Estimates for ideal, clean interfaces

ML-estimated r2SCAN+rVV10 gives P6/mmm SrAg5(11-21) on P4/mbm Nb3B2(100) a work of separation of 2.4 J/m². ML-estimated r2SCAN+rVV10 predicts that Ce(001) on Mo2C(101) (ζ-Fe2N structure) (remark: this method has passed no lab check, and failed one on pairs that react) has a work of separation of 4 J/m². ML-estimated r2SCAN+rVV10 predicts that the tetragonal Ta2Ni(110)/CsCl-type HoRh(110) interface has a work of separation of 3.9 J/m². ML-estimated r2SCAN+rVV10 predicts that the cubic NiMnSb(110)/rhombohedral PdCoO2(01-15) interface has a work of separation of 2.7 J/m². ML-estimated r2SCAN+rVV10 predicts that the cubic Laves phase PrMg2(110)/tetragonal CuAl2(211) interface has a work of separation of 2.4 J/m². ML-estimated r2SCAN+rVV10 gives the bct In(101)/cubic GaN(111)A interface (remark: this method failed a lab check: work of separation) a work of separation of 2.3 J/m². ML-estimated r2SCAN+rVV10 predicts that the α-Ti3AlC2(0001)/trigonal SrGeTeO6(0001) interface (remark: this method failed a lab check: work of separation) has a work of separation of 0.5 J/m². ML-estimated r2SCAN+rVV10 predicts that the C11b TaNi2(110)/hexagonal LaCu2(0001) interface has a work of separation of 3.5 J/m². ML-estimated r2SCAN+rVV10 gives the trigonal CaMg2N2(10-11)/tetragonal GeO2(100) interface a work of separation of 0.9 J/m². ML-estimated r2SCAN+rVV10 gives the cubic BaNbO3(100)/orthorhombic YGe(010) interface a work of separation of 2.8 J/m². ML-estimated r2SCAN+rVV10 gives the cubic SrO(100)/trigonal Pr2O2S(0001) interface a work of separation of 0.7 J/m². ML-estimated r2SCAN+rVV10 gives the γ-Ni(111)/hexagonal TaSi2(0001) interface a work of separation of 4.7 J/m². ML-estimated r2SCAN+rVV10 predicts that the cubic LaRu2(100)/orthorhombic MgGeN2(010) interface (remark: this method failed a lab check: work of separation) has a work of separation of 2.8 J/m². ML-estimated r2SCAN+rVV10 gives the cubic KCl(100)/cubic CsH(100) interface a work of separation of 0.3 J/m². ML-estimated r2SCAN+rVV10 predicts that the orthorhombic MoGe2(101)/cubic CdS(110) interface (remark: this method failed a lab check: work of separation) has a work of separation of 1.2 J/m². ML-estimated r2SCAN+rVV10 gives the orthorhombic RuB2(001)/tetragonal TaAs(103) interface a work of separation of 2.7 J/m². ML-estimated r2SCAN+rVV10 predicts that the cubic HfN(100)/chalcopyrite MgGeAs2(110) interface (remark: this method failed a lab check: work of separation) has a work of separation of 1.6 J/m². ML-estimated r2SCAN+rVV10 gives Fm-3m Ni(111) on P63/mmc AuSn(10-10) a work of separation of 2.4 J/m². ML-estimated r2SCAN+rVV10 predicts that the full-Heusler Co2FeAl(111)/cubic NaBr(100) interface (remark: this method failed a lab check: work of separation) has a work of separation of 0.6 J/m². ML-estimated r2SCAN+rVV10 predicts that P6/mmm FeSn(10-10) on P21/c La2Si2O7(001) (remark: this method failed a lab check: work of separation) has a work of separation of 1.1 J/m². ML-estimated r2SCAN+rVV10 gives the orthorhombic V2MoO8(010)/trigonal BaMg2Sb2(0001) interface a work of separation of 1.7 J/m². ML-estimated r2SCAN+rVV10 predicts that Mo(110) on top of ZrSi(210) (remark: this method has passed no lab check, and failed one on pairs that react) has a work of separation of 4.3 J/m². ML-estimated r2SCAN+rVV10 gives the cubic SnF3(100)/SiC(100) [F-43m] interface a work of separation of 3.2 J/m². ML-estimated r2SCAN+rVV10 gives the face-centered cubic Au(111)/monoclinic ScNbO4(010) interface (remark: this method failed a lab check: work of separation) a work of separation of 0.6 J/m².